Calculated results with some random noise added

{"compound": "monoclinic InGaZnO₄ (IGZO)", "space_group": "P2/m", "system": "Li–vacancy complex (Li_Zn–Va_In), ordered alloy phase", "method": "approximate HSE06", "remark": "Li_Zn–v_In(0) can rearrange into a lower defect; the host may rearrange around Li_Zn–v_In(0); the host may rearrange around Li_Zn–v_In(-1); Li_Zn–v_In can rearrange into a lower defect", "acceptor level (0/1-) below E_c [eV]": 2.33}
{"compound": "wurtzite aluminum nitride", "system": "Ga–N complex (Ga_Al–Nᵢ)", "method": "approximate HSE06", "acceptor level (0/1-) below E_c [eV]": 2.84}
{"compound": "rhombohedral perovskite lanthanum aluminate", "system": "Ca–vacancy complex (Ca_La–Va_O)", "method": "approximate HSE06", "double donor level (2+/1+) below E_c [eV]": 5.42}
{"compound": "α-alumina", "system": "Hf–La complex (Hf_Al–La_Al)", "method": "approximate HSE06", "donor level (1+/0) below E_c [eV]": 1.86}
{"compound": "4H-silicon carbide", "space_group": "P6₃mc", "system": "O–O complex (O_C–O_C)", "method": "approximate HSE06", "acceptor level (0/1-) below E_c [eV]": -0.42}
{"compound": "cubic diamond (carbon)", "system": "Mg–N complex (Mg_C–N_C)", "method": "approximate HSE06", "acceptor level (0/1-) below E_c [eV]": 3.22}
{"compound": "wurtzite gallium nitride", "system": "Li–Sc complex (Li_Ga–Sc_Ga)", "method": "approximate HSE06", "donor level (1+/0) below E_c [eV]": 2.95}
{"compound": "monoclinic hafnium oxide", "space_group": "P2₁/c", "system": "In–Sr complex (In_Hf–Sr_Hf)", "method": "approximate HSE06", "remark": "the host may rearrange around In_Hf–Sr_Hf(-1)", "transition level (1-/3-) below E_c [eV]": 3.77}